Estimates, from a fitted model

Property summary for Sr₇As₆H₄O₂₄: ML-estimated refractive index n, 1.68.